Q: What does ML-DFT-r2SCAN give for the (100) surface of Ta2Ru4ZnSn in P4/mmm?
A: The workfunction is 4.5 eV.

Q: What does ML-DFT-r2SCAN give for a dilute Al solute in W in #229?
A: The E_sol relative to the pure solute element is 0.0 eV.